Surrogate-model predictions

* rutile SnO2, complex of substitutional Zr on the Sn sublattice and an extra, interstitial Be atom: ML-estimated HSE06 binding energy for Zr_Sn(0) + Be_i(+2) → Zr_Sn–Be_i(+2) 0.23 eV
* zinc-blende SiGe (space group F-43m), nearest-neighbor pair of a F_i interstitial and I in place of one Ge atom, an ordered alloy: ML-HSE06 neutral complex dissociation energy 1.9 eV
* Hf0.5Zr0.5O2 in hafnia's polar orthorhombic form, with Hf and Zr in alternate (001) planes, Ca on Hf's site next to N on O's site: ML-HSE06 binding energy with the Fermi level at the conduction band's bottom -0.65 eV
* monoclinic HfO2 (space group P21/c), nearest-neighbor pair of a vacancy on the hafnium site and a Cd_Hf substitution: ML-estimated HSE06 charge-conserving binding energy for Cd_Hf(-1) + v_Hf(0) → Cd_Hf–v_Hf(-1) 0.97 eV
* tetragonal SnO, complex of Fe at a site normally held by Sn and Nb on the Sn sublattice at nearest-neighbour separation: ML-HSE06 binding energy (positive if they attract) (Fermi level at mid-gap) 0.04 eV
* zinc-blende GaAs, Zn on Ga's site next to interstitial Cu: surrogate HSE06 binding energy with the Fermi level at the conduction band's bottom 0.51 eV
* HfSiO4 (space group I41/amd), complex of Cd substituting for Si and interstitial Mn: estimated HSE06 binding energy (attraction positive) for Cd_Si(0) + Mn_i(+3) → Cd_Si–Mn_i(+3) 2.57 eV
* zinc-blende GaP, B on Ga's site next to interstitial Na: ML-HSE06 binding energy (attraction positive) for B_Ga(0) + Na_i(+1) → B_Ga–Na_i(+1) -0.02 eV